These calculated values have been blurred a little, so none is exact

[approximate HSE06] HfO2 (Pca21), nearest-neighbor pair of Y in place of one Hf atom and substitutional C on the O sublattice: binding energy of the pair in charge state 0 = 0.64 eV